Estimates for ideal, clean interfaces

At the estimated r²SCAN+rVV10 level, fcc Ag (111) on hexagonal Mg (10-11) shows an ideal work of separation (W_sep) of 1.9 J/m^2.
According to estimated r²SCAN+rVV10, fcc Al (100) on rock-salt KI (100) (remark: this method failed a lab check: work of separation) has an ideal work of separation (W_sep) of 0.27 J/m^2.
According to estimated r²SCAN+rVV10, cubic TiN (100) on tetragonal SrMoO4 (001) (remark: this method failed a lab check: work of separation) has an ideal work of separation (W_sep) of 0.73 J/m^2.
At the estimated r²SCAN+rVV10 level, 1T'-MoTe2 (001) on WC-type MoP (10-11) shows an ideal work of separation (W_sep) of 1.35 J/m^2.
At the estimated r²SCAN+rVV10 level, P63/mmc AlTi4N3(0001) on F-43m CuI(110) (remark: this method failed a lab check: work of separation) shows an ideal work of separation (W_sep) of 2.03 J/m^2.
According to estimated r²SCAN+rVV10, wurtz-stannite AgCd2GaS4 (100) on cubic Mg3NF3 (100) has an ideal work of separation (W_sep) of 0.62 J/m^2.
According to estimated r²SCAN+rVV10, cubic La (100) on tetragonal ZnP2 (001) (remark: this method failed a lab check: work of separation) has an ideal work of separation (W_sep) of 1.97 J/m^2.
According to estimated r²SCAN+rVV10, Ta (110)/Mo2N (101) (remark: this method has passed no lab check, and failed one on pairs that react) has a separation work of 4.94 J/m^2.
At the estimated r²SCAN+rVV10 level, hexagonal SrPd5 (0001) on bcc Ta (100) shows an ideal work of separation (W_sep) of 4.91 J/m^2.
At the estimated r²SCAN+rVV10 level, tetragonal NbTe4 (110) on orthorhombic Co2Si (100) shows an ideal work of separation (W_sep) of 2.34 J/m^2.
According to estimated r²SCAN+rVV10, P63/mmc CuS(0001) on P-62m Pd2Si(0001) has an ideal work of separation (W_sep) of 1.81 J/m^2.
According to estimated r²SCAN+rVV10, Cmcm ScGe(010) on P63/mmc Hf(0001) has an ideal work of separation (W_sep) of 2.69 J/m^2.
At the estimated r²SCAN+rVV10 level, rutile RuO2 (101) on fcc Pb (111) shows an ideal work of separation (W_sep) of 1.13 J/m^2.
According to estimated r²SCAN+rVV10, trigonal ZrTe2 (0001) on wurtz-stannite AgCd2GaS4 (100) (remark: this method failed a lab check: work of separation) has an ideal work of separation (W_sep) of 0.25 J/m^2.
At the estimated r²SCAN+rVV10 level, cubic CoGa (110) on cubic SrMg (100) shows an ideal work of separation (W_sep) of 2.26 J/m^2.
At the estimated r²SCAN+rVV10 level, Pm-3m PaIr3(110) on I4/mmm Th2N2Te(103) (remark: this method failed a lab check: work of separation) shows an ideal work of separation (W_sep) of 2.51 J/m^2.